Machine-learning estimates, not calculations

We ran ML-estimated r2SCAN+rVV10 on the ZrGe(110)/K3OI(100) interface (remark: this method failed a lab check: work of separation) and found that its work of separation is 1.72 J/m².
We ran ML-estimated r2SCAN+rVV10 on Pnma Pt2Ge3(100) on I41/amd HfSiO4(100) (remark: this method failed a lab check: work of separation) and found that its work of separation is 0.9 J/m².
We ran ML-estimated r2SCAN+rVV10 on the Cs(110)/CuS(0001) interface and found that its work of separation is 1.21 J/m².
We ran ML-estimated r2SCAN+rVV10 on R-3m Y2C(0001) on Fm-3m SrTe(100) (remark: this method failed a lab check: work of separation) and found that its work of separation is 0.79 J/m².
When I4/mcm Mo2B(211) on P4mm BaTiO3(100) is calculated with ML-estimated r2SCAN+rVV10 (remark: this method failed a lab check: work of separation), the work of separation is 2.32 J/m².
We ran ML-estimated r2SCAN+rVV10 on the Hf3Si2(110)/TiTc(110) interface and found that its work of separation is 4.74 J/m².
When P63mc InN(11-20) on I-42d MgGeAs2(100) is calculated with ML-estimated r2SCAN+rVV10, the work of separation is 1.65 J/m².
When the ErMg(111)/Tl(0001) interface is calculated with ML-estimated r2SCAN+rVV10, the work of separation is 1.92 J/m².
We ran ML-estimated r2SCAN+rVV10 on the NdSe2(100)/KrF2(112) interface and found that its work of separation is 1.6 J/m².
We ran ML-estimated r2SCAN+rVV10 on the InAs(110)/AlInAs2(001) [zincblende (100)] interface and found that its work of separation is 0.62 J/m².
When the Nb(110)/P(010) interface is calculated with ML-estimated r2SCAN+rVV10 (remark: this method failed a lab check: work of separation), the work of separation is 3.15 J/m².
We ran ML-estimated r2SCAN+rVV10 on the Ir(100)/SnSe(100) (Pnma) interface (remark: this method failed a lab check: work of separation) and found that its work of separation is 2.09 J/m².
When the InBi(001)/Nb3Al2C(100) interface is calculated with ML-estimated r2SCAN+rVV10, the work of separation is 2.05 J/m².
We ran ML-estimated r2SCAN+rVV10 on Im-3m Mo(110) on R-3m KNdS2(10-14) (remark: this method failed a lab check: work of separation) and found that its work of separation is 1.39 J/m².
When the CoSi2(111)/TiTc(100) interface is calculated with ML-estimated r2SCAN+rVV10, the work of separation is 5.23 J/m².
We ran ML-estimated r2SCAN+rVV10 on the V2AlC(0001)/tetragonal GeO2(100) interface (remark: this method failed a lab check: work of separation) and found that its work of separation is 4.18 J/m².
We ran ML-estimated r2SCAN+rVV10 on the Ru(0001)/Pb(110) interface and found that its work of separation is 2.5 J/m².
We ran ML-estimated r2SCAN+rVV10 on the YH2(110)/Hf3AlN(021) interface and found that its work of separation is 1.99 J/m².
We ran ML-estimated r2SCAN+rVV10 on the V8N(100)/WSe2(0001) interface (remark: this method failed a lab check: work of separation) and found that its work of separation is 1.52 J/m².
We ran ML-estimated r2SCAN+rVV10 on the K2Se3(110)/CaMoO4(112) interface and found that its work of separation is 0.6 J/m².
When the Mn2Au(110)/Si2N2O(010) interface is calculated with ML-estimated r2SCAN+rVV10 (remark: this method failed a lab check: work of separation), the work of separation is 2.28 J/m².
We ran ML-estimated r2SCAN+rVV10 on the Ir3Si(110)/Ge4As2Te7(0001) interface (remark: this method failed a lab check: work of separation) and found that its work of separation is 2.9 J/m².
When the LuIr2(100)/NiAl(110) interface is calculated with ML-estimated r2SCAN+rVV10, the work of separation is 3.69 J/m².
We ran ML-estimated r2SCAN+rVV10 on the V2GaC(0001)/AlPO4(0001) interface (remark: this method failed a lab check: work of separation) and found that its work of separation is 2.42 J/m².